ML estimates (not first-principles results):

We ran ML-r²SCAN with HSE06 band edges on In on the Pt site in monoclinic In$_{2}$MgPtO$_{6}$ (space group P2$_{1}$/c) (in the growth limit that most favours this defect) (remark: further charges may be stable) and found that its defect formation enthalpy with the Fermi energy at midgap is 0.76 eV.
When the NaSbO$_{3}$/CaSnO$_{3}$ heterojunction on KSbO$_{3}$(001) is calculated with an ML model of a dielectric-dependent hybrid+SOC (remark: this method failed a lab check), the conduction-band edge of the second layer above that of the first layer is 1.73 eV.
When rhombohedral Sc$_{4}$Mn$_{6}$N$_{5}$F$_{7}$ (space group R-3m) is calculated with ML-DFT-r2SCAN, the plasma energy is 1.77 eV.
When the Si$_{0.875}$Ge$_{0.03125}$Sn$_{0.09375}$/Al$_{0.25}$Ga$_{0.75}$As$_{0.6875}$P$_{0.3125}$ heterojunction on Ge(001) is calculated with ML-HSE06+SOC (remark: this method failed a lab check), the valence-band edge of the first layer above that of the second layer is 0.26 eV.
When rhombohedral CsNa$_{2}$P$_{11}$ (space group R32) (evaluated at temperature T = 300 K) is calculated with ML-r²SCAN+rVV10, the k$_{L}$ (no isotope scattering) is 0.42 W/(m K).
We ran ML-DFT-HSE06 on monoclinic C$_{2}$H$_{6}$FrF$_{2}$Tb (space group C2/c) (remark: 4f levels left out) and found that its estimated band gap E$_{g}$ is 5.84 eV.
We ran ML-DFT-r2SCAN on a (211) slab of tetragonal HfAl (space group P4/mmm) and found that its work function is 3.90 eV.
We ran ML-r²SCAN+rVV10 on non-crystalline Sn$_{0.58}$In$_{0.31}$Hf$_{0.07}$W$_{0.04}$O$_{1.88}$ (remark: a learned potential made the glass) and found that its tensile modulus is 120 GPa.